Machine-learning estimates, not calculations

{"compound": "2H-AlN", "system": "Ta-Ta pair (Ta_Al–Ta_Al)", "method": "ML-DFT-HSE06", "binding energy (positive if they attract) (between neutral defects) [eV]": 1.39}
{"compound": "c-In₂O₃", "system": "Mo-Fe pair (Mo_In–Feᵢ)", "method": "ML-predicted DFT-HSE06", "binding energy (positive if they attract) (Mo_In(+2) + Fe_i(+1) → Mo_In–Fe_i(+3)) [eV]": -0.52}
{"compound": "CuAu-I ordered In₀.₅Ga₀.₅As", "space_group": "#115", "system": "K-Mg pair (K_In–Mg_In), atomically ordered alloy", "method": "estimated DFT-HSE06", "remark": "shallow levels aren't counted", "transition level above valence band (-1/-2) [eV]": 0.47}
{"compound": "HfSiO₄", "space_group": "#141", "system": "Cl-Mg pair (Cl_O–Mg_Hf)", "method": "ML-DFT-HSE06", "remark": "shallow levels aren't counted", "transition level above valence band (-1/-3) [eV]": 6.9}
{"compound": "zinc-blende GaAs", "space_group": "F-43m", "system": "Al on Ga's site next to interstitial vanadium (V, which isn't a vacancy)", "method": "ML-estimated DFT-HSE06", "binding energy (positive if they attract) (Al_Ga(0) + vanadium_i(+1) → Al_Ga–vanadium_i(+1)) [eV]": 0.12}
{"compound": "alpha-Al₂O₃", "space_group": "#167", "system": "Sn-vacancy pair (Sn_Al–Va_O)", "method": "ML-estimated DFT-HSE06", "remark": "shallow levels aren't counted", "transition level above valence band (0/-1) [eV]": 6.2}
{"compound": "2H-WSe₂", "space_group": "#194", "system": "C-Re pair (C_W–Re_W)", "method": "ML-estimated DFT-HSE06", "binding energy (positive if they attract) (Fermi level at the valence band's top) [eV]": -0.02}
{"compound": "bixbyite Sc₂O₃", "system": "C-H pair (Cᵢ–Hᵢ)", "method": "ML-predicted DFT-HSE06", "remark": "shallow levels aren't counted", "transition level above valence band (-1/-3) [eV]": 4.81}
{"compound": "monoclinic HfO₂", "system": "Br-N pair (Br_O–Nᵢ)", "method": "surrogate DFT-HSE06", "binding energy (positive if they attract) (Fermi level at mid-gap) [eV]": 0.51}
{"compound": "zinc-blende InP", "space_group": "F-43m", "system": "B on In's site next to Na on In's site", "method": "surrogate DFT-HSE06", "remark": "shallow levels aren't counted", "transition level above valence band (-1/-2) [eV]": 0.52}
{"compound": "zinc-blende AlAs", "system": "interstitial Mo (Moᵢ) diffusion, charge state 0", "method": "ML-estimated DFT-HSE06", "migration barrier [eV]": 1.62}
{"compound": "3C-SiC", "space_group": "#216", "system": "Al-Cl pair (Al_Si–Clᵢ)", "method": "ML-DFT-HSE06", "binding energy (positive if they attract) (between neutral defects) [eV]": 3.05}
{"compound": "zinc-blende GaSb", "system": "diffusion of the Ti_Ga-Va_Ga complex, charge state -4", "method": "ML-predicted DFT-r2SCAN", "migration barrier [eV]": 1.93}
{"compound": "wurtzite GaN", "system": "interstitial Se (Seᵢ) diffusion, charge state 0", "method": "ML-DFT-r2SCAN", "migration barrier [eV]": 1.23}
{"compound": "diamond cubic Si", "space_group": "Fd-3m", "system": "vacancy of Si next to interstitial Ni", "method": "ML-DFT-HSE06", "binding energy (positive if they attract) (between neutral defects) [eV]": 1.33}
{"compound": "β-Si3N4", "space_group": "P63/m", "system": "Zr on Si's site next to interstitial O", "method": "ML-predicted DFT-HSE06", "remark": "shallow levels aren't counted", "transition level below conduction band (0/-2) [eV]": 3.45}
{"compound": "MgO", "space_group": "Fm-3m", "system": "Sn on Mg's site next to Y on Mg's site", "method": "ML-DFT-HSE06", "binding energy (positive if they attract) (between neutral defects) [eV]": 0.79}
{"compound": "β-Ga₂O₃", "system": "interstitial Bi (Biᵢ) diffusion, charge state +5", "method": "ML-predicted DFT-HSE06", "migration barrier [eV]": 1.81}
{"compound": "ordered Hf₀.₅Zr₀.₅O₂", "space_group": "#7", "system": "Lu-Mg pair (Lu_Zr–Mg_Hf), atomically ordered alloy", "method": "ML-DFT-HSE06", "remark": "shallow levels aren't counted", "transition level above valence band (+1/0) [eV]": 0.67}
{"compound": "monoclinic ZrO₂", "space_group": "#14", "system": "vacancy-Mn pair (Va_Zr–Mnᵢ)", "method": "estimated DFT-HSE06", "binding energy (positive if they attract) (v_Zr(0) + Mn_i(+2) → v_Zr–Mn_i(+2)) [eV]": 3.95}
{"compound": "zinc-blende CdTe", "space_group": "#216", "system": "Mg-vacancy pair (Mg_Cd–Va_Cd)", "method": "surrogate DFT-HSE06", "binding energy (positive if they attract) (between neutral defects) [eV]": 0.17}
{"compound": "zinc-blende GaP", "system": "In-Be pair (In_Ga–Beᵢ)", "method": "surrogate DFT-HSE06", "binding energy (positive if they attract) (In_Ga(0) + Be_i(+2) → In_Ga–Be_i(+2)) [eV]": 0.09}
{"compound": "rhombohedral LaAlO3", "space_group": "R-3c", "system": "vacancy of La next to interstitial vanadium (V, which isn't a vacancy)", "method": "estimated DFT-HSE06", "binding energy (positive if they attract) (v_La(-3) + vanadium_i(+4) → v_La–vanadium_i(+1)) [eV]": 4.43}
{"compound": "tetragonal rutile SnO₂", "system": "As-As pair (As_O–As_Sn)", "method": "surrogate DFT-HSE06", "binding energy (positive if they attract) (Fermi level at mid-gap) [eV]": 0.89}